BP(110) [F-43m]/SrTiO3(100) [Pm-3m] stack, fit 2 / ML-r2SCAN+rVV10 with HSE06 band edges / band offset VBM(BP) − VBM(SrTiO3) 2.00 eV
K2YScO4 (potassium yttrium scandium oxide) (R-3m) / ML-DFT-r2SCAN (remark: without LO-TO splitting) / top zone-centre optical mode 563 cm^-1
SrCa2GeO4 (P-6m2) / ML-DFT-r2SCAN / high-frequency dielectric constant ε_∞ (r2SCAN) 4.01
LuWO4 (lutetium tungsten oxide) (I4_122) / ML-DFT-HSE06 / high-frequency dielectric constant 4.72
ThO2(111) [Fm-3m]/AlSb(110) [F-43m] stack / ML-r2SCAN+rVV10 (remark: this method failed a lab check) / work of separation W_sep 0.85 J/m²
Li2MgCdAs2 (Pm) / ML-DFT-r2SCAN (remark: without LO-TO splitting) / top zone-centre optical mode 350 cm^-1
ZnBe4Te5 (zinc beryllium telluride) (I-4) / ML-HSEsol / ΔH_f -0.49 eV per atom
Ga2AsSb covered by a-Si2Sm2O7 / ML-r2SCAN with hybrid band edges (remark: a learned potential made the glass; this method failed a lab check; 4f levels left out) / conduction band offset (Si2Sm2O7 minus Ga2AsSb) 3.11 eV
amorphous Si64Al25Cr11 oxide / ML-r2SCAN+rVV10 (remark: a learned potential made the glass) / elastic modulus (E) 73 GPa
(010) TlPbOF surface (Pbcm), from the bulk band edges / ML-DFT-r2SCAN / IP 4.96 eV
Mo-Au compound MoAu3 (P6_3/mmc), (0001) face / an ML model of the study of adsorption in HSE06+D4 (starting from r2SCAN's structures) / E_ads(O) from HSE06+D4 1.13 eV
In8Sb7Te71Se14 glass / ML-r2SCAN+rVV10 (remark: a learned potential made the glass) / ρ 5.70 g/cm³
InMgPO4 (P31c) / ML-DFT-r2SCAN / G 18.4 GPa
74HfO2-26TeO2 glass (mol%) / ML-r2SCAN+rVV10 (remark: a learned potential made the glass) / elastic modulus (E) 106 GPa
GaN covered by a-As0.6Al0.4O2.1 / ML-r2SCAN with hybrid band edges (remark: a learned potential made the glass; this method failed a lab check) / conduction band offset (As0.6Al0.4O2.1 minus GaN) 2.03 eV
(2-1-16) BTi3Se6 surface (R-3) / ML-DFT-r2SCAN / E_surf 0.31 J/m²
Ag(100) contact to 1L-Sb2Te3 / ML-r2SCAN+rVV10 / work per unit area to rigidly separate the interface 0.85 J/m²
KMg3H8 (potassium magnesium hydride) (Cc) / ML-DFT-r2SCAN / G 21.4 GPa
YOCl (P4/nmm), substitutional rhodium on the yttrium site (Rh_Y), in the growth regime where the defect forms most readily / ML-r2SCAN with HSE06 band edges (remark: further charges may be stable) / formation energy for E_F in the middle of the band gap 1.65 eV
Pt3Mo on amorphous Al2O3 with 4.5 O/nm² between them / ML-DFT-r2SCAN (remark: a learned potential made the glass; this method failed a lab check) / effective work function 5.77 eV
Ni3Ta/a-Al2O3 gate stack / ML-DFT-r2SCAN (remark: a learned potential made the glass) / unrelaxed W_ad 1.80 J/m²
58MgO-42SiO2 glass (mol%) / ML-DFT-r2SCAN (remark: a learned potential made the glass) / per-atom formation energy -2.93 eV per atom
Hf0.66La0.34O1.495N0.223 glass / ML-r2SCAN+rVV10 (remark: a learned potential made the glass) / elastic modulus (E) 117 GPa
Mg-Pd-Pt compound Mg2Pd2Pt (Immm) / ML-DFT-r2SCAN / plasma frequency ω_p 5.45 eV